Machine-learning estimates, not calculations

[ML-r²SCAN+rVV10] cubic YMg (100) deposited on tetragonal barium tungstate (112) (remark: this method failed a lab check: work of separation): work of interfacial separation = 1.68 J m-2